Task: estimate the ML-HSE06 result for SnO (#225).
Answer: electronic contribution to the dielectric constant 8.4

Task: estimate the ML-HSE06 result for Sr2CaMoO6 (#87).
Answer: electronic contribution to the dielectric constant 4.06

Task: estimate the ML-HSE06 result for Mg3Ta2Mo3O13 (#160).
Answer: electronic contribution to the dielectric constant 5.12

Task: estimate the ML-r²SCAN and r²SCAN+rVV10 result for I2O3 (#19).
Answer: electronic contribution to the dielectric constant 5.25

Q: What does ML-r²SCAN give for spinel Ti3N4?
A: The ε_∞ (r2SCAN) is 13.3.

Q: What does ML-r²SCAN and HSE06 give for CsNbO2F2 (Cmcm)?
A: The electronic contribution to the dielectric constant is 3.02.

Q: What does ML-r²SCAN give for ZnC2 (I4122)?
A: The electronic contribution to the dielectric constant is 5.68.

Task: estimate the ML-r²SCAN result for AgBCrO5 (#14).
Answer: ε_∞ (r2SCAN) 4.80

Task: estimate the ML-r²SCAN result for ordered Cs0.5Li0.5F (#166).
Answer: ε_∞ (r2SCAN) 2.18

Task: estimate the ML-r²SCAN result for PbTiBr6 (#15).
Answer: ε_∞ (r2SCAN) 5.43

Task: estimate the ML-r²SCAN and r²SCAN+rVV10 result for Tm2CdBi2S7 (#9).
Answer: electronic contribution to the dielectric constant 8.3

Task: estimate the ML-r²SCAN+rVV10 and HSE06 result for OsSe2Br12 (#12).
Answer: electronic contribution to the dielectric constant 5.68

Q: What does ML-r²SCAN give for C11H10O3 (P21)?
A: The ε_∞ (r2SCAN) is 2.88.

Task: estimate the ML-HSE06 result for FeSbS (#6).
Answer: electronic contribution to the dielectric constant 18.8

Task: estimate the ML-r²SCAN result for Sr4Ca3Zn2O9 (#110).
Answer: electronic contribution to the dielectric constant 3.72

Task: estimate the ML-r²SCANh result for PrOF (R32).
Answer: electronic contribution to the dielectric constant 3.27

Q: What does ML-r²SCAN and r²SCAN+rVV10 give for ordered Rb0.5Li0.5LaS2 (#63)?
A: The electronic contribution to the dielectric constant is 4.69.

Q: What does ML-HSE06 give for Ba3YScS6 (#167)?
A: The electronic contribution to the dielectric constant is 5.19.

Task: estimate the ML-r²SCAN result for BaNb2O6 (#12).
Answer: electronic contribution to the dielectric constant 3.91

Q: What does ML-r²SCAN give for Sc3O4Cl (Cmcm)?
A: The electronic contribution to the dielectric constant is 3.82.

Q: What does ML-HSE06 give for Cs2LiVS4 (#36)?
A: The electronic contribution to the dielectric constant is 3.71.

Q: What does ML-r²SCAN give for CuSiSbP3 (#2)?
A: The electronic contribution to the dielectric constant is 13.0.

Q: What does ML-r²SCAN give for SrY2PtSe4S2 (#2)?
A: The electronic contribution to the dielectric constant is 7.80.

Task: estimate the ML-r²SCAN and r²SCAN+rVV10 result for CaMg2P2 (#82).
Answer: electronic contribution to the dielectric constant 7.12

Task: estimate the ML-HSE06 result for Sc2TeO6 (#136).
Answer: electronic contribution to the dielectric constant 3.88

Q: What does ML-HSE06 give for LuGa3O6 (#136)?
A: The electronic contribution to the dielectric constant is 3.81.

Q: What does ML-r²SCAN+U and HSE06 give for LaCrTe3 (#62)?
A: The electronic contribution to the dielectric constant is 13.4.

Task: estimate the ML-HSE06 result for CuScSeTe (#12).
Answer: electronic contribution to the dielectric constant 10.1

Task: estimate the ML-r²SCAN+U result for BRhW2O8 (#164).
Answer: electronic contribution to the dielectric constant 4.38

Task: estimate the ML-r²SCAN result for Cs6Be3Si5Te12S6 (C2221).
Answer: ε_∞ (r2SCAN) 4.54

Q: What does ML-PBEsol+U give for CaZnF4 (#140)?
A: The electronic contribution to the dielectric constant is 2.36.

Q: What does ML-r²SCAN give for BaSr2Be6As6 (#162)?
A: The ε_∞ (r2SCAN) is 9.3.